Values estimated by a neural network for known or invented materials (not calculations):

Q: What does ML-r2SCAN meta-GGA give for a largely disordered Au₃La/amorphous Al₂O₃ gate stack, with 2 interfacial O atoms per nm² (remark: a learned potential made the glass)?
A: The unrelaxed work of separation is 2.58 J/m².

Q: What does ML-r2SCAN meta-GGA give for a crystalline Ti₃ScN₄/amorphous Al₂O₃ gate stack, with 7 interfacial O atoms per nm² (remark: a learned potential made the glass)?
A: The unrelaxed work of separation is 4.02 J/m².

Q: What does ML-r2SCAN meta-GGA give for an In₃Be/amorphous ZrO₂ gate stack (remark: a learned potential made the glass)?
A: The unrelaxed work of separation is 1.23 J/m².

Task: estimate the ML-r2SCAN meta-GGA result for Ir3Cu on amorphous SiO2 (remark: a learned potential made the glass).
Answer: unrelaxed work of separation 0.64 J/m²

Q: What does ML-r2SCAN meta-GGA give for crystalline IrWC2 on amorphous HfO2 (remark: a learned potential made the glass)?
A: The unrelaxed work of separation is 1.69 J/m².

Task: estimate the ML-r2SCAN meta-GGA result for crystalline W3ZrC4 on amorphous ZrO2 with 4.5 O/nm² between them (remark: a learned potential made the glass).
Answer: unrelaxed work of separation 3.39 J/m²

Task: estimate the ML-r2SCAN meta-GGA result for a Tl₃Nb/amorphous HfSiO₄ gate stack (remark: a learned potential made the glass).
Answer: unrelaxed work of separation 0.27 J/m²

Task: estimate the ML-r2SCAN meta-GGA result for a Hf₃Ba/amorphous HfSiO₄ gate stack, with 2 interfacial O atoms per nm² (remark: a learned potential made the glass).
Answer: unrelaxed work of separation 2.26 J/m²

Task: estimate the ML-r2SCAN meta-GGA result for a CaGa/amorphous Al₂O₃ gate stack (remark: a learned potential made the glass).
Answer: unrelaxed work of separation 2.34 J/m²

Q: What does ML-r2SCAN meta-GGA give for a RuSr/amorphous SiO₂ gate stack (remark: a learned potential made the glass)?
A: The unrelaxed work of separation is 2.14 J/m².

Q: What does ML-r2SCAN meta-GGA give for PdCd on amorphous ZrO2 with 7 O/nm² between them (remark: a learned potential made the glass)?
A: The unrelaxed work of separation is 3.20 J/m².

Q: What does ML-r2SCAN meta-GGA give for a Ta₃W/amorphous ZrO₂ gate stack, with 7 interfacial O atoms per nm² (remark: a learned potential made the glass)?
A: The unrelaxed work of separation is 3.18 J/m².

Q: What does ML-r2SCAN meta-GGA give for a crystalline W₃PtN₄/amorphous Al₂O₃ gate stack (remark: a learned potential made the glass)?
A: The unrelaxed work of separation is 1.31 J/m².

Q: What does ML-r2SCAN meta-GGA give for a Bi₃W/amorphous Al₂O₃ gate stack, with 4.5 interfacial O atoms per nm² (remark: a learned potential made the glass)?
A: The unrelaxed work of separation is 1.51 J/m².

Task: estimate the ML-r2SCAN meta-GGA result for a crystalline HfNbN₂/amorphous SiO₂ gate stack (remark: a learned potential made the glass).
Answer: unrelaxed work of separation 0.48 J/m²

Task: estimate the ML-r2SCAN meta-GGA result for a crystalline Zr₃Nb/amorphous Al₂O₃ gate stack (remark: a learned potential made the glass).
Answer: unrelaxed work of separation 3.98 J/m²